La6O12U [R-3] | ML-r²SCAN | elastic tensor component C33 205 GPa
BaMnSe3TeZn2 [P1] | ML-r2SCAN+rVV10 | density of states effective mass for electrons 0.7 m₀